Surrogate-model predictions for materials that may not exist.

Task: estimate the ML-r²SCAN+rVV10 result for HgLiSbI<sub>6</sub> (space group P312).
Answer: hole eff. mass 1.24 mₑ

Task: estimate the ML-r²SCAN+rVV10 result for a-As–Se (52 at.% As and 48 at.% Se) (remark: a learned potential made the glass).
Answer: formation energy relative to the pure elements 0.00 eV atom⁻¹

Task: estimate the ML-r²SCAN+rVV10 result for a-Ga<sub>0.48</sub>Ti<sub>0.3</sub>Zn<sub>0.22</sub>O<sub>x</sub> (remark: a learned potential made the glass).
Answer: formation energy relative to the pure elements -2.37 eV atom⁻¹

Q: What does ML-r²SCAN with hybrid band edges give for a-MgSiO<sub>3</sub> on GaN (remark: a learned potential made the glass; this method failed a lab check)?
A: The electron barrier height is 3.03 eV.

Q: What does ML-r²SCAN+rVV10 give for a neutral vacant tellurium site in LaSrSbTe (space group F-43m) (Te-rich)?
A: The E<sub>f</sub> is 4.50 eV.

Task: estimate the ML-r2SCAN result for the (3 1 0) face of Pd<sub>3</sub>CaBa<sub>4</sub>O<sub>12</sub> (space group Im-3m).
Answer: surface energy γ 0.96 J/m^2

Q: What does ML-PBEsol give for Ti<sub>3</sub>SrN<sub>2</sub> (space group P6<sub>3</sub>/mmc)?
A: The incompressibility is 109 GPa.

Task: estimate the ML-r2SCAN result for the (0 0 1) face of WFeRb<sub>4</sub>O<sub>8</sub> (space group P2<sub>1</sub>/m).
Answer: surface energy γ 0.24 J/m^2

Q: What does an ML model of a dielectric-dependent hybrid + spin-orbit coupling give for BiGaO3/KTa0.25Nb0.75O3 on Ba0.5Ca0.5HfO3(001) (remark: this method failed a lab check)?
A: The E<sub>c</sub>(KTa<sub>0.25</sub>Nb<sub>0.75</sub>O<sub>3</sub>) - E<sub>c</sub>(BiGaO<sub>3</sub>) is -0.53 eV.

Task: estimate the ML-r²SCAN+rVV10 result for a film of ZnGa<sub>2</sub>O<sub>4</sub>(100) [Fd-3m] on LaCd(100) [Pm-3m], fit 2 (remark: this method failed a lab check).
Answer: ideal work of separation 3.82 J/m^2

Q: What does ML-r²SCAN+rVV10 with HSE06 band edges give for Pnma PdSi(011) on Fm-3m CdO(100) (remark: this method failed a lab check)?
A: The Schottky barrier height for electrons is -1.02 eV.

Q: What does ML-r2SCAN give for a neutral vacant tellurium site in HgNa<sub>2</sub>Te<sub>2</sub> (space group Ibam) (Te-rich)?
A: The E<sub>f</sub> is 1.35 eV.

Task: estimate the ML-r²SCAN+rVV10 result for a-Hf<sub>0.51</sub>Ta<sub>0.36</sub>Ti<sub>0.13</sub>O<sub>x</sub> (remark: a learned potential made the glass).
Answer: mass density (ρ) 8.18 g/cm3

Task: estimate the ML-r2SCAN result for a-W–Ni–N (56 at.% W, 18 at.% Ni and 26 at.% N) (remark: a learned potential made the glass; the modulus is about 15% above a fully relaxed glass's).
Answer: Young's modulus of elasticity 214 GPa

Task: estimate the ML-HSE06 + spin-orbit coupling result for In0.5Ga0.5As/In0.4375Al0.5625As0.5P0.5 on InP(001) (remark: this method failed a lab check).
Answer: E<sub>v</sub>(In<sub>0.5</sub>Ga<sub>0.5</sub>As) - E<sub>v</sub>(In<sub>0.4375</sub>Al<sub>0.5625</sub>As<sub>0.5</sub>P<sub>0.5</sub>) 0.41 eV

Task: estimate the ML-r²SCAN, quasi-harmonic to first order result for Nd<sub>2</sub>BC (space group C2/m).
Answer: mean linear thermal expansion coefficient at room temperature from r2SCAN 8.7 ×10⁻⁶ K⁻¹

Task: estimate the ML-HSE06 + spin-orbit coupling result for the HgS<sub>0.1875</sub>Se<sub>0.8125</sub>/In<sub>0.6875</sub>Ga<sub>0.3125</sub>As<sub>0.5</sub>P<sub>0.5</sub> heterojunction, (001) orientation, at the in-plane lattice constant of InP (remark: this method failed a lab check).
Answer: E<sub>c</sub>(In<sub>0.6875</sub>Ga<sub>0.3125</sub>As<sub>0.5</sub>P<sub>0.5</sub>) - E<sub>c</sub>(HgS<sub>0.1875</sub>Se<sub>0.8125</sub>) 0.86 eV

Q: What does ML-HSE06 + spin-orbit coupling give for the AlAs<sub>0.625</sub>P<sub>0.375</sub>/Al<sub>0.6875</sub>Ga<sub>0.3125</sub>As heterojunction, (001) orientation, at the in-plane lattice constant of In<sub>0.875</sub>Ga<sub>0.125</sub>As (remark: this method failed a lab check)?
A: The E<sub>v</sub>(AlAs<sub>0.625</sub>P<sub>0.375</sub>) - E<sub>v</sub>(Al<sub>0.6875</sub>Ga<sub>0.3125</sub>As) is -0.22 eV.

Task: estimate the ML model of a dielectric-dependent hybrid + spin-orbit coupling result for the LaScO<sub>3</sub>/BaZr<sub>0.5</sub>Sn<sub>0.5</sub>O<sub>3</sub> heterojunction, (001) orientation, at the in-plane lattice constant of PrScO<sub>3</sub> (remark: this method failed a lab check).
Answer: E<sub>v</sub>(LaScO<sub>3</sub>) - E<sub>v</sub>(BaZr<sub>0.5</sub>Sn<sub>0.5</sub>O<sub>3</sub>) 0.58 eV

Task: estimate the ML-r2SCAN result for the (10-11) face of Al<sub>4</sub>Ti<sub>3</sub>C<sub>6</sub> (space group R-3m).
Answer: work function Φ 4.53 eV

Q: What does ML-r²SCAN, quasi-harmonic to first order give for PtSi2O6 (space group P21/c)?
A: The mean linear thermal expansion coefficient at room temperature from r2SCAN is 4.3 ×10⁻⁶ K⁻¹.

Task: estimate the ML-r²SCAN+U+rVV10 result for the (100) surface of KCuO2 (space group C2/m).
Answer: ionization energy 4.37 eV

Task: estimate the ML-r2SCAN result for the (0 0 1) face of PtYLa (space group P4/nmm).
Answer: surface energy γ 0.74 J/m^2

Task: estimate the ML-r²SCAN+rVV10 result for Ag<sub>5</sub>AsP<sub>14</sub>S<sub>5</sub> (space group P2<sub>1</sub>2<sub>1</sub>2<sub>1</sub>).
Answer: shear modulus μ 15.7 GPa